Estimated by a model fitted to DFT

crystal, space group, case, method, remark, result
zircon (ZrSiO₄), -, K–Hf complex (K_{Si}–Hf_{Si}), estimated HSE06, shallow levels aren't counted, transition level above valence band (-1/-2) 2.69 eV
β-Ga2O3, C2/m, interstitial F next to interstitial F, ML-estimated HSE06, shallow levels aren't counted, transition level above valence band (0/-1) 1.75 eV
alpha-quartz SiO₂, No. 154, N–F complex (Nᵢ–Fᵢ), estimated HSE06, shallow levels aren't counted, transition level above valence band (+1/0) 1.96 eV
hexagonal La2O3, P-3m1, S on O's site next to Y on La's site, ML-HSE06, shallow levels aren't counted, transition level above valence band (+4/+2) 1.52 eV